According to ML-r²SCAN, the (20$\bar{1}$) facet of CrV$_2$O$_4$ (C2/m, #12) has a work function Φ of 3.6 eV.

At the ML-r²SCAN level, the (114) facet of Sc$_3$AsN (Pnma, #62) shows a work function Φ of 3.0 eV.